# Machine-learning estimates for known or invented materials

ML-PBEsol with spin–orbit coupling run on LaRh (Cmcm, #63) finished: room-temperature resistivity = 33.8 μΩ·cm
ML-r2SCAN meta-GGA run on ScC4 (P4/mbm, #127) finished: room-temperature resistivity = 31.2 μΩ·cm
ML-r2SCAN meta-GGA run on Sc9Ti3Ru6N2 (I-42m, #121) finished: room-temperature resistivity = 82 μΩ·cm
ML-r2SCAN meta-GGA run on LaNi2Al3 (P6/mmm, #191) finished: room-temperature resistivity = 18.6 μΩ·cm
ML-r2SCAN meta-GGA run on Ta4Mn3Rh9C16 (I4mm, #107) finished: room-temperature resistivity = 59 μΩ·cm
ML-r2SCAN meta-GGA run on SnTa2C (P63/mmc, #194) finished: room-temperature resistivity = 18.0 μΩ·cm
ML-r2SCAN meta-GGA run on Mn9V5C4N7 (Pmmm, #47) finished: room-temperature resistivity = 70 μΩ·cm
ML-r2SCAN meta-GGA run on KTl2O2 (I4/mmm, #139) finished: room-temperature resistivity = 42.8 μΩ·cm
ML-r2SCAN meta-GGA run on Cu2Se (I41/amd) finished: room-temperature resistivity = 55 μΩ·cm
ML-r2SCAN meta-GGA run on HfTi4Cu (P4/mmm, #123) finished: room-temperature resistivity = 63 μΩ·cm
ML-PBEsol with spin–orbit coupling run on Y7AlCu2Si3Ge (P4/n, #85) finished: room-temperature resistivity = 103 μΩ·cm
ML-r2SCAN meta-GGA run on LaZrNbGeC6 (P1, #1) finished: room-temperature resistivity = 47 μΩ·cm
ML-r2SCAN meta-GGA run on Er5Pd2Au (P4/ncc, #130) finished: room-temperature resistivity = 131 μΩ·cm
ML-DFT (PBEsol) run on Mo14Os2RhW10 (I4/mmm) finished: room-temperature resistivity = 17.5 μΩ·cm
ML-r2SCAN meta-GGA run on Nb3Mo2Zn3 (Pmmm) finished: room-temperature resistivity = 36.5 μΩ·cm
ML-r2SCAN meta-GGA run on Ba2Zn2Ge (C2/m, #12) finished: room-temperature resistivity = 136 μΩ·cm
ML-DFT (PBEsol) run on ordered Hf0.25Ti0.75N (P-3m1, #164) finished: room-temperature resistivity = 27.9 μΩ·cm
ML-PBEsol with spin–orbit coupling run on ScSe3 (Cmcm, #63) finished: room-temperature resistivity = 18.1 μΩ·cm
ML-DFT (PBEsol) run on MnZnGa5Pd5 (Cmc21, #36) finished: room-temperature resistivity = 27.4 μΩ·cm
ML-r2SCAN meta-GGA run on Ti3AlC4 (Pm-3m) finished: room-temperature resistivity = 15.6 μΩ·cm
ML-PBEsol with spin–orbit coupling run on MnTiN2 (I41/amd, #141) finished: room-temperature resistivity = 40.4 μΩ·cm
ML-r2SCAN meta-GGA run on Pd3Zn8 (C2/m, #12) finished: room-temperature resistivity = 8.9 μΩ·cm
ML-DFT (PBEsol) run on La2PtTe7 (Cmmm) finished: room-temperature resistivity = 38.8 μΩ·cm
ML-r2SCAN meta-GGA run on Sc7MnZn16Pd5 (R3m, #160) finished: room-temperature resistivity = 64 μΩ·cm